# Approximate values from a learned model for materials that may not exist (not first-principles results)

crystal; space group; case; theory; remark; result
amorphous Ge44Ga16S40; -; -; ML-r2SCAN+rVV10; a learned potential made the glass; Young's modulus E 57 GPa
Ge4SeS3; P-1; O on S's site; ML-r2SCAN+rVV10 with HSE06 band edges; further charges may be stable; (0/-) thermodynamic transition level above the valence band edge 1.47 eV
a-Cu₆₀Au₁₉La₁₇P₄; -; -; ML-r²SCAN; a learned potential made the glass; density 9.68 g/cm³
Y₅PTe₄ (10-110); R-3m; -; ML-RPBE; -; energy of adsorption of OH (GGA-RPBE) -1.54 eV
Sr5Ge3 on ZnSe(001); -; -; ML-r²SCAN; -; interfacial energy σ -1.63 J m-2
film of GdSi on c-BN(110); -; -; ML-r²SCAN; -; interfacial energy σ 2.85 J m-2
Sr₄NiTe₄IrRh; Pmn2₁; -; ML-r2SCAN+rVV10; -; bulk elastic modulus 55 GPa
Ge₂Nb₂O₇; C2/c; -; ML-r2SCAN+U; without LO-TO splitting; top zone-centre optical mode 906 cm⁻¹
ScYBa₃Te₆; R-3c; -; ML-HSE; -; ion-clamped dielectric constant 6.98
CaSrRbCsI₆; Pbcm; -; ML-r2SCAN+rVV10; -; hole effective mass mh* 2.54 m0
crystalline ZrC/ZrO₂, interfacial oxygen 2 nm⁻²; -; -; ML-r²SCAN; "a learned potential made the glass; this method failed a lab check"; effective metal work function 3.52 eV
film of Pd on F-terminated diamond(111); -; -; ML-r²SCAN; -; interfacial energy σ -4.11 J m-2
W₂Fe₂MnO₈Cl₂ (10-14); R-3m; -; ML-r²SCAN; -; γ_surf 0.44 J m-2
β-Al₀.₂₅In₀.₂₅Ga₁.₅O₃/β-(Al₀.₆₂₅Ga₀.₃₇₅)₂O₃ heterostructure grown on β-Al₁.₅Ga₀.₅O₃(001); -; -; an ML model of a dielectric-dependent hybrid + spin-orbit coupling; this method failed a lab check; hole barrier from the first layer into the second layer 0.30 eV
CoZr₂Sb; P2₁/m; point defect Va(Sb)⁰, Sb-rich; ML-r²SCAN; -; E_f 4.00 eV
1L Bi₂Se₃ contacted by RuAl(110); -; -; ML-r2SCAN+rVV10 with HSE06 band edges; this method failed a lab check; electron Schottky barrier -0.51 eV
amorphous Al0.8Zr0.2O1.37N0.15 on monolayer MoTe2; -; -; ML-r2SCAN with hybrid band edges; "a learned potential made the glass; this method failed a lab check"; conduction-edge offset (insulator minus the semiconductor) 1.52 eV
melt-quenched amorphous 69.2Al₂O₃·29.1HfO₂·1.7La₂O₃; -; -; ML-r²SCAN; a learned potential made the glass; low-frequency dielectric constant 10.7
Cu3Au(111) on KCl(110) (rock salt structure); -; -; ML-r2SCAN+rVV10; this method failed a lab check; ideal work of separation 0.44 J m-2
MoY/ZrO₂, interfacial oxygen 7 nm⁻²; -; -; ML-r²SCAN; "a learned potential made the glass; this method failed a lab check"; effective metal work function 3.50 eV
Bi₂SiO₅ (bismuth metasilicate); Cmc2₁; point defect N(O); ML-HSE; further charges may be stable; (0/-) thermodynamic transition level above the valence band edge 1.35 eV
KNbO₃/Sr₀.₅Pb₀.₅HfO₃ heterostructure grown on KTaO₃(001); -; -; an ML model of a dielectric-dependent hybrid + spin-orbit coupling; this method failed a lab check; electron barrier from the first layer into the second layer 1.76 eV
InK₂Cl₅ (100); P4/mmm; -; ML-RPBE; -; RPBE-calculated hydrogen adsorption energy ΔE_H* 1.17 eV
melt-quenched amorphous 75.3SnO₂·21.6SiO₂·3.1Nb₂O₅; -; -; ML-r2SCAN with HSE06's shift; "a learned potential made the glass; this method failed a lab check"; predicted Tauc band gap 2.97 eV